Machine-learning estimates, not calculations

When the (Sn_Hf–Br_O) defect complex in monoclinic hafnium oxide in P2₁/c is calculated with estimated DFT-HSE06, the binding energy (positive if they attract) (Br_O(-1) + Sn_Hf(-2) → Br_O–Sn_Hf(-3)) is 0.58 eV.
We ran surrogate DFT-HSE06 on the (Hᵢ–In_Sc) defect complex in cubic scandium oxide and found that its binding energy (positive if they attract) (between neutral defects) is 0.23 eV.
When the (Liᵢ–Mg_Ti) defect complex in rutile titanium dioxide in P4₂/mnm is calculated with surrogate DFT-HSE06, the binding energy (positive if they attract) (Mg_Ti(-2) + Li_i(+1) → Mg_Ti–Li_i(-1)) is 0.18 eV.
We ran surrogate DFT-HSE06 on the (Sc_Al–Na_Al) defect complex in 2H-aluminum nitride and found that its binding energy (positive if they attract) (Na_Al(-1) + Sc_Al(0) → Na_Al–Sc_Al(-1)) is 0.07 eV.
We ran ML-DFT-HSE06 on B on Si's site next to Ca on Si's site in 4H-SiC in P63mc and found that its binding energy (positive if they attract) (B_Si(-1) + Ca_Si(-1) → B_Si–Ca_Si(-2)) is 0.32 eV.
We ran estimated DFT-HSE06 on La on Zn's site next to Si on Ga's site in InGaZnO4 in P2/m (an ordered alloy) and found that its binding energy (positive if they attract) (between neutral defects) is -0.13 eV.
We ran estimated DFT-HSE06 on the (Hf_Ga–Hf_Ga) defect complex in wurtzite gallium nitride in P6₃mc and found that its binding energy (positive if they attract) (Fermi level at the conduction band's bottom) is -0.17 eV.
We ran ML-predicted DFT-HSE06 on the (K_Si–Al_Si) defect complex in diamond cubic silicon and found that its binding energy (positive if they attract) (Al_Si(-1) + K_Si(+2) → Al_Si–K_Si(+1)) is 1.55 eV.
We ran surrogate DFT-HSE06 on interstitial K next to interstitial vanadium (V, which isn't a vacancy) in alpha-Al2O3 in R-3c and found that its binding energy (positive if they attract) (K_i(+1) + vanadium_i(0) → K_i–vanadium_i(+1)) is 0.49 eV.
We ran ML-estimated DFT-HSE06 on Ge on Zr's site next to interstitial K in HfZrO4 in Pc (an ordered alloy) and found that its binding energy (positive if they attract) (between neutral defects) is 1.51 eV.
When the (O_P–Cl_P) defect complex in zincblende indium phosphide is calculated with surrogate DFT-HSE06, the binding energy (positive if they attract) (Cl_P(0) + O_P(0) → Cl_P–O_P(0)) is 0.52 eV.
We ran ML-estimated DFT-HSE06 on the (Lu_La–B_La) defect complex in hexagonal lanthanum oxide in P3̄m1 and found that its binding energy (positive if they attract) (B_La(+1) + Lu_La(+1) → B_La–Lu_La(+2)) is 0.39 eV.
When the (Seᵢ–Al_W) defect complex in 2H-tungsten diselenide in P6₃/mmc is calculated with estimated DFT-HSE06, the binding energy (positive if they attract) (Al_W(-3) + Se_i(0) → Al_W–Se_i(-3)) is 0.25 eV.
When the (Hf_Si–B_Si) defect complex in quartz (silica) in P3₂21 is calculated with surrogate DFT-HSE06, the binding energy (positive if they attract) (Fermi level at the valence band's top) is 0.59 eV.
We ran surrogate DFT-HSE06 on the (Feᵢ–Zr_Si) defect complex in β-silicon nitride and found that its binding energy (positive if they attract) (Zr_Si(-1) + Fe_i(0) → Zr_Si–Fe_i(-1)) is 0.9 eV.
When the (Niᵢ–N_Si) defect complex in zincblende Si₀.₅Ge₀.₅ in F4̄3m (alloy in an ordered configuration) is calculated with ML-DFT-HSE06, the binding energy (positive if they attract) (N_Si(+1) + Ni_i(0) → N_Si–Ni_i(+1)) is 0.39 eV.
We ran ML-predicted DFT-HSE06 on the (V_Ga–Sc_Ga) defect complex in CuAu-type In₀.₅Ga₀.₅As (alloy in an ordered configuration) and found that its binding energy (positive if they attract) (Sc_Ga(0) + v_Ga(-2) → Sc_Ga–v_Ga(-2)) is 0.14 eV.
When Ag on In's site next to Sn on In's site in bixbyite In2O3 in Ia-3 is calculated with estimated DFT-HSE06, the binding energy (positive if they attract) (Ag_In(-1) + Sn_In(+1) → Ag_In–Sn_In(0)) is 0.54 eV.
We ran surrogate DFT-HSE06 on the (N_O–Al_Ga) defect complex in β-gallium oxide and found that its binding energy (positive if they attract) (Al_Ga(0) + N_O(+4) + h⁺ → Al_Ga–N_O(+5)) is -0.53 eV.
When the (Hᵢ–W_Ga) defect complex in cubic gallium arsenide is calculated with ML-predicted DFT-HSE06, the binding energy (positive if they attract) (Fermi level at the conduction band's bottom) is 0.76 eV.
When P on O's site next to interstitial Be in rutile SnO2 in P42/mnm is calculated with ML-DFT-HSE06, the binding energy (positive if they attract) (between neutral defects) is 2.03 eV.
When the (Crᵢ–Y_Zn) defect complex in cubic zinc sulfide is calculated with estimated DFT-HSE06, the binding energy (positive if they attract) (between neutral defects) is 0.92 eV.
We ran ML-predicted DFT-HSE06 on In on Sn's site next to interstitial Na in α-SnO in P4/nmm and found that its binding energy (positive if they attract) (In_Sn(-1) + Na_i(+1) → In_Sn–Na_i(0)) is 0.31 eV.
We ran ML-DFT-HSE06 on In on Zr's site next to Ta on Zr's site in monoclinic ZrO2 in P21/c and found that its binding energy (positive if they attract) (In_Zr(+1) + Ta_Zr(+1) → In_Zr–Ta_Zr(+2)) is -0.05 eV.
We ran surrogate DFT-HSE06 on the (Nb_Ge–Al_Ge) defect complex in α-quartz germanium dioxide and found that its binding energy (positive if they attract) (Fermi level at mid-gap) is 0.94 eV.
When the (Nb_Mg–Cu_Mg) defect complex in magnesium oxide in Fm3̄m is calculated with estimated DFT-HSE06, the binding energy (positive if they attract) (Cu_Mg(0) + Nb_Mg(+2) → Cu_Mg–Nb_Mg(+2)) is 0.63 eV.
When the (Zr_B–As_B) defect complex in cubic boron arsenide in F4̄3m is calculated with surrogate DFT-HSE06, the binding energy (positive if they attract) (As_B(0) + Zr_B(+1) → As_B–Zr_B(+1)) is 0.22 eV.
When the (Cuᵢ–Mg_Mo) defect complex in 2H-molybdenum disulfide is calculated with ML-predicted DFT-HSE06, the binding energy (positive if they attract) (Mg_Mo(-2) + Cu_i(+1) → Mg_Mo–Cu_i(-1)) is 1.28 eV.
When the (N_O–Be_Zn) defect complex in wurtzite zinc oxide in P6₃mc is calculated with ML-DFT-HSE06, the binding energy (positive if they attract) (between neutral defects) is 0.22 eV.
We ran ML-DFT-HSE06 on the (P_Al–In_Al) defect complex in B3 aluminum arsenide and found that its binding energy (positive if they attract) (between neutral defects) is 0.19 eV.
When the (Mn_Al–Be_Al) defect complex in rhombohedral lanthanum aluminate in R3̄c is calculated with ML-DFT-HSE06, the binding energy (positive if they attract) (Be_Al(-1) + Mn_Al(+1) → Be_Al–Mn_Al(0)) is 0.36 eV.
When the (Na_Si–Lu_Si) defect complex in disilicon dinitride oxide in Cmc2₁ is calculated with surrogate DFT-HSE06, the binding energy (positive if they attract) (Lu_Si(-1) + Na_Si(-2) → Lu_Si–Na_Si(-3)) is -0.44 eV.